About these data: all values are estimated by a machine-learned model of the named method and are neither calculated nor measured. Some random noise has been added.

The predicted segregation energy (minimum dopant energy over interface sites minus its energy within the semiconductor) for magnesium on the Si sublattice at the boundary between Si (111) and a film of Os (remark: an idealized interface), using ML-estimated r²SCAN, is -3.3 eV.
For a system consisting of the ScCu/Ge (110) heterointerface hosting substitutional aluminum on the Ge site (remark: an idealized interface), the ML-estimated r²SCAN solute segregation energy (energy with the dopant at its preferred interface site less that with it in the semiconductor) is about -0.8 eV.
We consider a single tin atom replacing Si at the boundary between Si (100) and a film of ZrNi2Si2 (relaxed from COD 1530965) (remark: an idealized interface), for which the ML-estimated r²SCAN dopant segregation energy (best interface site relative to the semiconductor interior, negative if the interface is preferred) is 0.1 eV.
For reference, the ML-estimated r²SCAN interfacial segregation energy (energy at the preferred interface site, taking the semiconductor interior as zero) for a single hydrogen interstitial where CrGe meets Si (111) (remark: an idealized interface) is about -2.1 eV.
Density functional theory with ML-estimated r²SCAN puts the segregation energy per atom (most stable interface position minus a position inside the semiconductor) for an interstitial sulfur atom at the interface of SiGe (110) with an overlayer of ZrSi2 (C49) (remark: an idealized interface) at -3.45 eV.
According to ML-estimated r²SCAN, the interfacial dopant segregation energy for one nitrogen atom in place of a host Si atom at an interface site in the Ti5Si3/SiGe (100) stack (remark: an idealized interface) equals about -4.59 eV.
Estimated interfacial dopant segregation energy for the iron interstitial sitting between the NbC (rock salt) film and the Si (100) surface (remark: an idealized interface) (ML-estimated r²SCAN): -3.1 eV.
Note on an extra tungsten atom between lattice sites placed at the a-Nb2O5-on-Si (100) interface (remark: an idealized interface; a learned potential made the glass): bulk-to-interface transfer energy (dopant energy at the best interface site minus that in the semiconductor) with ML-estimated r²SCAN is about -0.2 eV.
For the LaGe (relaxed from COD 7222537)/SiGe (100) heterointerface hosting boron at an interstitial site (remark: an idealized interface), we find the ML-estimated r²SCAN best-site segregation energy (interface minus semiconductor interior) to be -2.8 eV.
ML-estimated r²SCAN predicts the segregation energy (energy change on moving the dopant from inside the semiconductor to its most stable interface site) for a-La0.6Al0.4O1.5 on Ge (100) with substitutional tellurium at the interface (remark: an idealized interface; a learned potential made the glass) to be -1.6 eV.
Estimated interface segregation energy (referenced to the dopant inside the semiconductor, negative if the best interface site attracts it) for a single iron interstitial at the interface of SiGe (100) with an overlayer of Ca5Ge3 (remark: an idealized interface) (ML-estimated r²SCAN): -0.7 eV.
The ML-estimated r²SCAN value of the segregation energy (final minus initial energy as the dopant leaves the semiconductor interior for the best interface site) for chromium at an interstitial site at the junction of Pd5B2 and Si (100) (remark: an idealized interface) is -1.30 eV.
